Estimates, from a fitted model

# ML-estimated average atomic volume [Å³]; ML-estimated Debye temperature [K]
yttrium nickel boride Y<sub>2</sub>Ni<sub>3</sub>B<sub>6</sub> = 10.63 626
Cs<sub>2</sub>Al<sub>6</sub>Ge<sub>3</sub>Te<sub>14</sub> [P-3m1] = 34.2 154
Si<sub>0.99</sub>Ge<sub>0.01</sub> = 20.1 621
Ho2Re2C3 = 14.33 343
Fe<sub>3</sub>P<sub>5</sub>F<sub>12</sub> [R-3c] = 14.87 284
Sm<sub>4</sub>Fe<sub>2</sub>S<sub>18</sub>C<sub>5</sub> [Cccm] = 21.1 263
manganese copper chromium oxide Mn<sub>3</sub>Cu<sub>0.4</sub>Cr<sub>0.6</sub>O<sub>0.88</sub> = 12.30 430
K<sub>3</sub>Pr<sub>3</sub>As<sub>4</sub>S<sub>16</sub> [P-1] = 25.6 222
barium terbium copper oxide BaTb<sub>2</sub>CuO<sub>5</sub> = 13.87 389
rubidium neodymium tantalum oxide RbNdTa<sub>4</sub>O<sub>12</sub> = 13.56 393
thallium mercury bismuth bromide TlHg<sub>3</sub>Bi<sub>2</sub>Br<sub>3</sub> = 31.6 103
SnSb2Te2Se2 = 29.3 180
B2CaFKO6Zn2 [P-31c, No. 163] = 12.62 409
Rb<sub>2</sub>MgGa<sub>4</sub>H<sub>20</sub>N<sub>4</sub> = 12.45 291